For LuIr₅: ML-estimated formation energy ≈ -0.24 eV/atom

For Nd9V3Si2O25: ML-estimated formation energy ≈ -3.39 eV/atom

For Na₃ZrF₇: ML-estimated formation energy ≈ -3.53 eV/atom

For Co₂Ir₃O₈: ML-estimated formation energy ≈ -1.13 eV/atom

For S1.24Ti1.76O6: ML-estimated formation energy ≈ -2.50 eV/atom

For orthorhombic NaIN₂F₂ (Cmcm, orthorhombic): ML-estimated formation energy ≈ -1.07 eV/atom

For K₃MnO₅: ML-estimated formation energy ≈ -1.72 eV/atom

For Hf₅Co₃F₂₆: ML-estimated formation energy ≈ -3.50 eV/atom

For PdC: ML-estimated formation energy ≈ 0.05 eV/atom

For CuP: ML-estimated formation energy ≈ -0.19 eV/atom

For Ni₁₀P₆WO₂₈: ML-estimated formation energy ≈ -2.12 eV/atom

For BaPN₂: ML-estimated formation energy ≈ -1.12 eV/atom

For Zn₁.₉₆Mn₀.₀₄SiH₂O₅: ML-estimated formation energy ≈ -2.14 eV/atom